Estimated by a model fitted to DFT

We ran estimated r2SCAN+rVV10 on orthorhombic CaAg(010)/orthorhombic Pd3S(111) and found that its W_sep is 2.59 J/m².